Learned estimates of DFT results.

According to ML-r2SCAN meta-GGA, the (010) surface of Ag5PtBa6 [Cmmm] has a surface energy σ of 0.4 J/m².

According to ML-r2SCAN+rVV10, the (100) surface of Ru2MgO5 [C2/c] has a surface energy σ of 1.5 J/m².

At the ML-r2SCAN meta-GGA level, the (310) surface of AgRuW2O8 [C2/m] shows a surface energy σ of 0.7 J/m².

According to ML-r2SCAN+U, the (01-2) surface of CuBa2TeO6 [P-1] has a surface energy σ of 0.9 J/m².

According to ML-r2SCAN meta-GGA, the (310) surface of Ca9As2O6 [I4/m] has a surface energy σ of 0.8 J/m².

According to ML-r2SCAN meta-GGA, the (111) surface of EuTiO3 [I4/mcm] has a surface energy σ of 1.3 J/m².

At the ML-r2SCAN meta-GGA level, the (110) surface of Ca2IrGa2 [C2/m] shows a surface energy σ of 0.9 J/m².

At the ML-r2SCAN meta-GGA level, the (11-20) surface of Zn2TiGeO6 [R3c] shows a surface energy σ of 1.3 J/m².

According to ML-r2SCAN meta-GGA, the (101) surface of Na3K4BAs2P2 [P-1] has a surface energy σ of 0.3 J/m².

At the ML-r2SCAN+rVV10 level, the (11-22) surface of SnZrGe2Se6 [P312] shows a surface energy σ of 0.4 J/m².

According to ML-r2SCAN+D4, the (100) surface of AsCu2SbS4 [Cm] has a surface energy σ of 0.3 J/m².

At the ML-r2SCAN meta-GGA level, the (11-2) surface of Cd2Zn2TeSe2S [P21/c] shows a surface energy σ of 0.3 J/m².

At the ML-r2SCAN meta-GGA level, the (011) surface of SnWO4 [Pmc21] shows a surface energy σ of 0.4 J/m².

According to ML-r2SCAN meta-GGA, the (010) surface of Ta2BaO6 [Pmma] has a surface energy σ of 0.9 J/m².

At the ML-r2SCAN meta-GGA level, the (111) surface of AlAu3 [Fm-3m] shows a surface energy σ of 0.9 J/m².

At the ML-r2SCAN meta-GGA level, the (01-11) surface of ZrTh2O6 [P-3m1] shows a surface energy σ of 0.9 J/m².

According to ML-r2SCAN meta-GGA, the (10-1) surface of WSi2P4 [P21/m] has a surface energy σ of 0.3 J/m².

According to ML-r2SCAN meta-GGA, the (210) surface of Pr2SiO4Te [Pbcm] has a surface energy σ of 0.8 J/m².

At the ML-r2SCAN meta-GGA level, the (001) surface of AgSi23O48 [P1] shows a surface energy σ of 1.1 J/m².

According to ML-r2SCAN meta-GGA, the (101) surface of Sc7Zr [P4/mmm] has a surface energy σ of 1.4 J/m².

According to ML-r2SCAN+rVV10, the (111) surface of Fe3AuLa4 [P2/c] has a surface energy σ of 1.0 J/m².

According to ML-r2SCAN meta-GGA, the (110) surface of Cs3SbSe3 [P213] has a surface energy σ of 0.2 J/m².

At the ML-r2SCAN meta-GGA level, the (0001) surface of Zn2Au4MgLa [R-3m] shows a surface energy σ of 1.0 J/m².

According to ML-r2SCAN meta-GGA, the (100) surface of Ta3CaC4 [Pm-3m] has a surface energy σ of 1.1 J/m².

According to ML-r2SCAN+rVV10, the (110) surface of PdTiSb [F-43m] has a surface energy σ of 1.2 J/m².

At the ML-r2SCAN meta-GGA level, the (010) surface of ThZnP4Pb2N10 [C2/c] shows a surface energy σ of 1.1 J/m².

According to ML-r2SCAN meta-GGA, the (210) surface of Mo3MgSi5 [C2] has a surface energy σ of 2.0 J/m².

At the ML-r2SCAN meta-GGA level, the (210) surface of AlCoLa [Pnma] shows a surface energy σ of 1.0 J/m².

At the ML-r2SCAN meta-GGA level, the (110) surface of Ru2Pd13 [P-1] shows a surface energy σ of 1.8 J/m².

At the ML-r2SCAN meta-GGA level, the (102) surface of BiNb3O9 [Pmc21] shows a surface energy σ of 0.9 J/m².

At the ML-r2SCAN+rVV10 level, the (11-20) surface of AlTa2C [R3m] shows a surface energy σ of 2.9 J/m².

At the ML-r2SCAN+rVV10 level, the (100) surface of In3NbS6 [I-42d] shows a surface energy σ of 0.4 J/m².